Estimated by a model fitted to DFT

Compound & Symmetry & System & Functional & Remark & Result \\
\hline
α-quartz GeO2 & - & substitutional Mg on the Ge sublattice next to a Mn_i interstitial & ML-predicted HSE06 & shallow levels aren't counted & position of the 0/-1 level above the VBM 3.97 eV \\
monoclinic HfO2 & - & nearest-neighbor pair of a S atom occupying an O site and a Cu_Hf substitution & ML-HSE06 & - & binding energy (positive if they attract) (Cu_Hf(-3) + S_O(0) → Cu_Hf–S_O(-3)) 1.48 eV \\
Al2O3 & C2/m & Sn_int in the +2 charge state, θ-phase & estimated r2SCAN & - & energy barrier for diffusion (excluding formation) 1.17 eV \\
α-GaN & - & hafnium in place of one gallium atom beside germanium substituting for gallium & surrogate HSE06 & - & charge-neutral pair binding energy -0.43 eV \\
tetragonal SrTiO3 & - & one Zr atom in place of a host Sr atom directly beside Cl on the O sublattice & ML-predicted HSE06 & shallow levels aren't counted & ε(+3/+2) referenced to the valence band edge 3.22 eV \\
Ge & - & C in interstitial configuration in charge state -2, diamond-cubic & surrogate HSE06 & - & energy barrier for diffusion (excluding formation) 0.7 eV \\
monoclinic ZrO2 & - & substitutional tin on the zirconium sublattice beside gallium in place of one zirconium atom & ML-estimated HSE06 & - & E_B (neutral) 0.19 eV \\
zinc-blende GaAs & F-43m & potassium in place of one gallium atom beside barium on the gallium site & estimated HSE06 & shallow levels aren't counted & E(-2/-3) − E_VBM 0.97 eV \\